About these data: all values are estimated by a machine-learned model of the named method and are neither calculated nor measured. Some random noise has been added.

Using surrogate hybrid DFT (HSE06), we find that the binding energy of the complex for neutral pair from neutral constituents (isolated defects minus complex) for Y<sub>Ge</sub>–Cu<sub>i</sub> in zincblende SiGe (F-43m, ordered alloy) is 2.5 eV.
Using surrogate DFT (r2SCAN), we find that the interfacial segregation energy (energy at the preferred interface site, taking the semiconductor interior as zero) for an interstitial copper atom at the buried interface of a-Tb2O3-covered Si(001) (remark: an idealized interface; a learned potential made the glass) is -1.3 eV.
As for the (Pd_Ge–Cuᵢ) defect complex in Ge, the E_b (neutral defects, positive means attraction) with surrogate hybrid DFT (HSE06) comes out at 1.4 eV.
Applied to diamond-cubic Ge (Fd-3m) containing one fluorine atom in an interstitial position attached to a vacancy decorated with four Se on adjacent substitutional sites (remark: all defects neutral), surrogate hybrid DFT (HSE06) gives the interstitial-to-cluster binding energy as 1.1 eV.
Evaluating the binding energy (positive if they attract) (between neutral defects) for a nearest-neighbor Cd_Ge–Ru_Ge pair in zinc-blende Si0.5Ge0.5 (ordered alloy phase) with surrogate hybrid DFT (HSE06) gives 0.64 eV.
Turning to tellurium occupying one Ge site at the TaSi2/Ge(111) interface (remark: an idealized interface), the surrogate DFT (r2SCAN) dopant segregation energy (positive if the dopant prefers the semiconductor interior to every interface site) amounts to -1.7 eV.
In this work, the dopant segregation energy (positive if the dopant prefers the semiconductor interior to every interface site) for substitutional zinc placed at the Ru2Si-on-SiGe(001) interface (remark: an idealized interface) at the surrogate DFT (r2SCAN) level is -0.51 eV.
